glassy In–Te (16 at.% In and 84 at.% Te) by ML-r2SCAN+rVV10 (remark: a learned potential made the glass) => Young's modulus (Y) 21.1 GPa
Ti3ZrC2 (P63/mmc) by ML-LDA => shear modulus μ 71 GPa